However they are worded, all statements below give machine-learned estimates of the named method's results, not calculations or measurements. Some random noise has been added.

Evaluating the sequential binding energy (energy with which the preformed neutral cluster holds one further neutral interstitial) for the defect in Si made by adding an interstitial Al atom to a vacancy whose nearest neighbours include three Bi with estimated HSE06 gives 2.9 eV.
Estimated HSE06 defect-pair binding energy for SiGe (F-43m) with one Au atom in place of a host Ge atom sitting right next to an extra Hf atom between lattice sites (remark: all defects neutral): about 1.9 eV.
The estimated HSE06 number for the neutral-state binding energy of P occupying one Ge site in the first coordination shell of one C atom in place of a host Si atom in SiGe, ordered as zinc blende (the real alloy is random) is 0.0 eV.
Evaluating the binding energy (separated minus paired, all defects neutral) for the nearest-neighbour pair of the W interstitial and an interstitial Ni atom in SiGe with estimated HSE06 gives about 1.04 eV.
For an extra Mn atom between lattice sites and the Ni_Si substitutional defect side by side in SiGe, we find the estimated HSE06 pair binding energy (neutral charge states, negative if unbound) to be 2.21 eV.
The value we adopt for the estimated HSE06 binding energy of the added interstitial of an interstitial O atom added to a complex of one vacancy and four Zn on adjoining lattice sites in Si (remark: all defects neutral) is about 1.28 eV.
